compound	symmetry	theory	modulus of elasticity in shear [GPa]
lithium hexafluoroplatinate(IV)	P4$_2$/mnm	ML-r²SCAN	27
AuTaSbS5	C2/m	ML-r²SCAN+rVV10	18
Tm5GePbAu2	C2/m	ML-GGA-PBEsol	36
La$_2$Au$_4$GaSi$_3$	Pmmn	ML-r²SCAN	47
Zr$_3$Zn$_{23}$	R3m	ML-r²SCAN	63
Li$_2$CoO$_3$	Fddd	ML-r²SCAN+U	94
Hf$_4$ScNb$_5$N$_8$	Cmcm	ML-r²SCAN	162
PtSiAg$_4$	P2$_1$/c	ML-r²SCAN	31